Machine-learning estimates for real and hypothetical materials

CuSn(TeO4)2 (space group P-1), (001) surface, from the bulk band edges / ML-HSE06 / ionization potential: 7.42 eV
Ga₃Pt (space group I4/mmm), (112) surface plane / an ML model of the study of adsorption in HSE06 (starting from r2SCAN's structures) / HSE06 adsorption energy of O: 0.16 eV
ordered Hg₀.₅Zn₀.₅Se (space group Pmc2₁), (110) surface plane, from the bulk band edges / ML-HSE06 / ionization potential: 5.89 eV
La₄O₃ (space group I4/mmm), neutral vacancy on the oxygen sublattice (V_O), under oxygen-rich conditions / ML-r2SCAN / defect formation enthalpy ΔHf: 6.42 eV
Ca₂Au₃Sb (space group Pmma) / ML-r2SCAN+rVV10, quasi-harmonic to first order / r²SCAN orientation-averaged coefficient of linear thermal expansion at 300 K: 17.4 ppm/°C
In(101) on Y₂O₃(110) (bixbyite structure) / ML-r2SCAN+rVV10 with HSE06 band edges / φBn: 1.92 eV
amorphous 49In₂O₃–46La₂O₃–5Ta₂O₅ (mol%) / ML-r2SCAN with HSE06's shift (remark: a learned potential made the glass; this method failed a lab check) / predicted Tauc bandgap Eg: 3.57 eV
MoB/CdS(10-10) / ML-r2SCAN / interface energy per unit area: 1.75 J m⁻²
Fe4La2CuGe (space group R-3m) / ML-r2SCAN / bulk modulus B0: 85 GPa
AlAsP (P fraction 0.625)/AlGaAs (Al fraction 0.625) heterojunction, (001) orientation, at the in-plane lattice constant of GaAs / ML-HSE06 + SOC (remark: this method failed a lab check) / valence band offset (AlAs₀.₃₇₅P₀.₆₂₅ relative to Al₀.₆₂₅Ga₀.₃₇₅As): -0.43 eV
Ta₂FeCo₃Cu₇Pd₅ (space group P2/m) / ML-r2SCAN / bulk modulus B0: 184 GPa
amorphous N₈₂Ta₁₈ / ML-r2SCAN (remark: a learned potential made the glass; the modulus is about 15% above a fully relaxed glass's) / elastic modulus: 77 GPa
CaCo2(VO4)2F2 (space group C2/m) / ML-r2SCAN+U / predicted energy gap: 2.00 eV
Sc₃Te₄ (space group I4/mmm) / ML-r2SCAN, quasi-harmonic to first order / r²SCAN orientation-averaged coefficient of linear thermal expansion at 300 K: 13.0 ppm/°C
HfC (space group P3m1) / ML-LDA / predicted energy gap: 0.00 eV
Ir(001) on SnO(001) (litharge structure) / ML-r2SCAN+rVV10 with HSE06 band edges / φBn: 0.08 eV
Mg₂RhPd₉ (space group P4/mmm) / ML-r2SCAN / formation enthalpy: -0.28 eV atom⁻¹
a-Si₀.₉Ge₀.₁O₂ on Ge / ML-r2SCAN with hybrid band edges (remark: a learned potential made the glass; this method failed a lab check) / CBO (Si₀.₉Ge₀.₁O₂ relative to Ge): 3.96 eV
Fm-3m Al(111) on P42/mnm SnO2(100) / ML-r2SCAN+rVV10 (remark: this method failed a lab check) / interfacial work of separation: 2.65 J m⁻²
amorphous 67Ta₂O₅–20Sc₂O₃–13Nb₂O₅ (mol%) / ML-r2SCAN+rVV10 (remark: a learned potential made the glass) / mass density (ρ): 6.69 g cm⁻³
LaCoRuB₂ (space group I-4m2) / ML-r2SCAN / bulk modulus B0: 127 GPa
TlNi₂Se₃ (space group P-3m1), vacancy on the thallium sublattice (V_Tl) / ML-HSE06 (remark: further charges may be stable) / ε(0/-) − Ev: 0.02 eV
Pnma BaCu2Se2(001) on Imma Zn2SnO4(001) [spinel (100)], fit 2 / ML-r2SCAN+rVV10 (remark: this method failed a lab check) / interfacial work of separation: 1.32 J m⁻²
Au4S3 (space group R-3m), (0001) surface / ML-r2SCAN / work function φ: 5.58 eV
Fd-3m Ge(110) on Pm-3m BaSnO3(100), fit 3 / ML-r2SCAN+rVV10 with HSE06 band edges / valence band offset (Ge relative to BaSnO₃): 2.86 eV
tantalum in aluminum at 550 K / ML-r2SCAN / grain boundary segregation free energy: -0.32 eV
NiGaGe (space group F-43m), (311) surface / an ML model of the study of adsorption in HSE06+D4 (starting from r2SCAN's structures) / ΔE_H* (HSE06+D4): -0.34 eV
MnRh₄Ga₅ (space group I4/m) / ML-r2SCAN / bulk modulus B0: 178 GPa
bcc Mo(100)/antifluorite Na₂O(110) / ML-r2SCAN+rVV10 with HSE06 band edges (remark: this method failed a lab check) / φBn: 0.16 eV
Mg₅Ga₂/c-BN(110) / ML-r2SCAN with HSE06 band edges (remark: this method failed a lab check) / φBn: 2.36 eV
amorphous 43.9HfO₂–34.1MgO–14Ta₂O₅–7.9Al₂O₃ (mol%) / ML-r2SCAN with HSE06's shift (remark: a learned potential made the glass; this method failed a lab check) / predicted Tauc bandgap Eg: 5.13 eV
Ta glass (mass density 3.464 g cm⁻³) / ML-r2SCAN+rVV10 (remark: a learned potential made the glass) / elastic modulus: 317 GPa